Values estimated by a neural network for known or invented materials

When the Bi2Mg3S (110) surface [C2/m] is calculated with ML-r2SCAN+rVV10, the work function is 4.19 eV.
We ran ML-r2SCAN+rVV10 on HgMgB4Se8 [F-43m] and found that its modulus of elasticity in shear is 30.8 GPa.
We ran ML-r2SCAN on a neutral vacant oxygen site in TiBiSbO6 [P312] (O-rich) and found that its formation energy is 3.45 eV.
We ran ML-RPBE on the Ru2Ni3GaMn2 (100) surface [P4/mmm] and found that its adsorption energy of atomic oxygen at the GGA-RPBE level is -0.44 eV.
When the CdTe/Hg0.125Cd0.875S0.125Te0.875 interface, strained to MgSe0.1875Te0.8125 (110) is calculated with ML-HSE06 + spin-orbit coupling (remark: this method failed a lab check), the barrier height for electrons going from CdTe to Hg0.125Cd0.875S0.125Te0.875 is -0.38 eV.
When Ba2LaRhO6 [Fm-3m] is calculated with ML-HSE06, the predicted bandgap is 0.81 eV.
When melt-quenched amorphous Al2O3-MgO-SiO2-SrO (28.1 mol% SiO2, 21.1 mol% SrO and 17 mol% Al2O3, balance MgO) is calculated with ML-r2SCAN (remark: a learned potential made the glass), the formation energy is -3.08 eV per atom.
We ran ML-HSE06 + spin-orbit coupling on the CdSe0.3125Te0.6875/CdTe interface, strained to GaSb (001) (remark: this method failed a lab check) and found that its barrier height for holes going from CdSe0.3125Te0.6875 to CdTe is -0.22 eV.
When the Pt host with P solute at T = 500 K is calculated with ML-r2SCAN, the GB segregation free energy is -1.46 eV.
We ran ML-r2SCAN on Co15CrZr8 [R-3m] and found that its predicted bandgap is 0.00 eV.
We ran ML-r2SCAN on an amorphous SiO2–HfO2 dielectric stack incorporating a layer of Mg–Ho–O with cation fractions of 50% Mg and 50% Ho (remark: a learned potential made the glass; this method failed a lab check; the HfO2 is largely crystalline) and found that its threshold-voltage change (ΔVTH) is -0.335 V.
When melt-quenched amorphous GeO2/Al2O3-doped SiO2 (9.7 mol% GeO2 and 7.5 mol% Al2O3) is calculated with ML-r2SCAN with HSE06's shift (remark: a learned potential made the glass; this method failed a lab check), the predicted Tauc band gap is 6.11 eV.
We ran ML-r2SCAN+rVV10 with HSE06 band edges on Au(111) on top of Ti-terminated CaTiO3(010) (orthorhombic perovskite type) and found that its n-type SBH is 1.00 eV.
We ran ML-DD-RSH-CAM on lithium on the magnesium site in Mg2GeO4 [Fd-3m] (remark: further charges may be stable) and found that its (0/−1) level relative to the valence band maximum is 2.52 eV.
When the In0.1875Ga0.8125P/In0.25Al0.125Ga0.625As0.875P0.125 interface, strained to GaAs (001) is calculated with ML-HSE06 + spin-orbit coupling (remark: this method failed a lab check), the barrier height for electrons going from In0.1875Ga0.8125P to In0.25Al0.125Ga0.625As0.875P0.125 is -0.24 eV.
We ran ML-HSE06 + spin-orbit coupling on the MgTe/ZnSe0.3125Te0.6875 interface, strained to InP (110) (remark: this method failed a lab check) and found that its barrier height for electrons going from MgTe to ZnSe0.3125Te0.6875 is -0.22 eV.